Surrogate-model predictions

B1 magnesia, complex formed by vanadium in an interstitial position and gallium on the magnesium site | surrogate DFT-HSE06 | E_bind (positive means attraction) for Ga(Mg) (q = -1) + vanadium(i) (q = 0) -> (Ga(Mg)–vanadium(i)) (q = -1) 1.18 eV
boron nitride in F-43m, complex formed by antimony on the boron site and sodium on the boron site | ML-DFT-HSE06 | E_bind (positive means attraction) for EF at midgap 2.82 eV
sphalerite-type cadmium(II) telluride, complex formed by hafnium on the cadmium site and barium on the cadmium site | ML-DFT-HSE06 | E_bind (positive means attraction) for Ba(Cd) (q = 0) + Hf(Cd) (q = +2) -> (Ba(Cd)–Hf(Cd)) (q = +2) 0.08 eV
cubic yttrium(III) oxide in Ia-3, complex formed by tin on the yttrium site and silicon on the oxygen site | surrogate DFT-HSE06 | E_bind (positive means attraction) for Si(O) (q = -2) + Sn(Y) (q = -1) -> (Si(O)–Sn(Y)) (q = -3) 0.78 eV
3C-carborundum in F-43m, complex formed by manganese in an interstitial position and boron on the silicon site | ML-DFT-HSE06 | E_bind (positive means attraction) for neutral defects 3.24 eV
monoclinic zirconium oxide, complex formed by titanium on the zirconium site and tantalum on the zirconium site | surrogate DFT-HSE06 | E_bind (positive means attraction) for Fermi level at the host's own trapped hole's level -0.16 eV
zinc-blende AlAs in F-43m, F on As's site next to Zr on Al's site | ML-predicted DFT-HSE06 | E_bind (positive means attraction) for F(As) (q = -1) + Zr(Al) (q = 0) -> (F(As)–Zr(Al)) (q = -1) 1.88 eV
alpha-germanium, complex formed by substitutional zinc and substitutional arsenic | ML-predicted DFT-HSE06 | E_bind (positive means attraction) for EF at midgap 0.87 eV